Surrogate-model predictions

Crystal	Symmetry	System	Functional	Remark	Result
diamond cubic Si	-	Li_i defect as a nearest neighbour of an interstitial Li atom	ML-estimated HSE06	shallow levels aren't counted	ε(+2/0) above the valence band maximum 0.96 eV
α-Al2O3	-	interstitial Cu atom and the S-on-O substitution on neighbouring sites	surrogate HSE06	shallow levels aren't counted	thermodynamic +1/-1 level above the valence band 7.1 eV
hexagonal La2O3	P-3m1	complex of Be at the La position and vanadium at an interstitial site	surrogate DFT-HSE06	shallow levels aren't counted	transition level ε(2+/+) measured from the VBM 3.18 eV
α-quartz GeO2	P3121	Al on Ge's site next to Ca on Ge's site	ML-HSE06	shallow levels aren't counted	ε(+2/+1) above the valence band maximum 0.44 eV
wurtzite GaN	-	vacancy on the Ga sublattice directly beside As on the Ga sublattice	ML-HSE06	shallow levels aren't counted	transition level above valence band (0/-1) 1.62 eV
HfZrO4	Pc	nearest-neighbour configuration of the Al-on-Zr substitution and Si substituting for Zr, an ordered alloy	ML-predicted HSE06	-	energy released by the reaction Al_Zr(0) + Si_Zr(+1) → Al_Zr–Si_Zr(+1) 0.59 eV
monoclinic HfO2	P21/c	In_Hf-Nb_Hf complex	ML-predicted HSE06	shallow levels aren't counted	transition level below conduction band (0/-1) 1.67 eV
Y3Al5O12	-	interstitial Co atoms with charge +2, garnet	ML-estimated HSE06	-	long-range migration barrier 0.74 eV
InP	F-43m	migration of interstitial argon, zinc-blende, charge +2	ML-estimated r2SCAN	-	diffusion barrier 1.37 eV
antiferrodistortive SrTiO3	-	B occupying one Sr site paired with a single C atom replacing Ti at nearest-neighbour distance	ML-estimated HSE06	-	fixed-charge binding energy for B_Sr(+1) + C_Ti(0) → B_Sr–C_Ti(+1) 0.49 eV
wurtzite ZnO	P63mc	extra, interstitial fluorine atom paired with a hydrogen interstitial	ML-HSE06	-	binding energy associated with F_i(-1) + H_i(+1) → F_i–H_i(0) 1.09 eV
bixbyite In2O3	-	F on O's site next to interstitial Fe	ML-predicted HSE06	-	complex binding energy, F_O(+1) + Fe_i(+1) → F_O–Fe_i(+2) -0.38 eV
zinc-blende GaSb	-	Ga vacancy and a single Al atom replacing Ga side by side	ML-HSE06	-	binding energy evaluated at the conduction band's bottom 0.02 eV
α-quartz SiO2	-	nearest-neighbor pair of a chromium atom at an interstitial site and a sulfur atom occupying an oxygen site	ML-estimated HSE06	-	energy released by the reaction S_O(0) + Cr_i(-1) → S_O–Cr_i(-1) 0.66 eV
m-ZrO2	-	V_O-Ni_i complex	ML-predicted HSE06	-	complex binding energy with E_F at the conduction band's bottom 1.21 eV
zinc-blende GaAs	-	nearest-neighbor pair of a Si_Ga substitution and Li on the Ga site	estimated HSE06	-	binding energy (positive if they attract) (Li_Ga(-1) + Si_Ga(+1) → Li_Ga–Si_Ga(0)) 0.42 eV
4H-SiC	-	nearest-neighbor pair of substitutional Pt on the Si sublattice and a Ge_Si substitution	ML-predicted HSE06	shallow levels aren't counted	transition level below conduction band (-1/-2) 0.59 eV
zinc-blende SiGe	F-43m	Sb_Si substitutional defect and one Ge atom in an interstitial position on neighbouring sites, an ordered alloy	ML-HSE06	-	pair binding energy for a Fermi level at the conduction band's bottom 0.12 eV
germanium	-	Lu in place of one Ge atom beside In on the Ge site	surrogate HSE06	shallow levels aren't counted	0/-2 level, VBM-referenced 0.7 eV
cubic Sc2O3	Ia-3	extra Na atom between lattice sites paired with one F atom in an interstitial position at nearest-neighbour distance	ML-estimated HSE06	-	pair binding energy for a Fermi level at the conduction band's bottom 0.29 eV
SnO2	P42/mnm	Mn_Sn–V_Sn complex, q = -4, rutile	ML-estimated r2SCAN	-	kinetic barrier to long-range diffusion 2.66 eV
BN	F-43m	C occupying one B site immediately neighbouring Cl at a site normally held by N	ML-HSE06	shallow levels aren't counted	thermodynamic charge transition level (0/-1) from the valence band 5.34 eV
bixbyite Y2O3	-	Be_Y-Cu_i pair	ML-estimated HSE06	-	binding energy for all-neutral constituents 5 eV
zinc-blende AlAs	-	complex of magnesium on the aluminum site and a nitrogen interstitial	ML-HSE06	shallow levels aren't counted	-1/-2 level below the conduction band minimum 0.63 eV
ZrSiO4	I41/amd	P_Si-Re_Zr pair	ML-predicted HSE06	-	pair binding energy (P_Si(+1) + Re_Zr(-1) → P_Si–Re_Zr(0)) 0.62 eV
wurtzite AlN	-	In at a site normally held by Al immediately neighbouring one Hf atom in place of a host Al atom	surrogate HSE06	-	Fermi-level-dependent binding energy at the valence band's top -0.02 eV
BAs	F-43m	mobile interstitial Pd [+1], zinc-blende	ML-r2SCAN	-	migration barrier 1.02 eV
β-Si3N4	P63/m	I_N-Si_N pair	ML-estimated HSE06	shallow levels aren't counted	ε(-1/-3) above the valence band maximum 5.62 eV
wurtzite BeO	-	-3 state of Na_Be–V_Be pair	estimated HSE06	-	long-range migration barrier 2.24 eV
orthorhombic Si2N2O	-	single P atom replacing Si and one Cu atom in an interstitial position side by side	estimated HSE06	shallow levels aren't counted	thermodynamic +2/0 level above the valence band 3.13 eV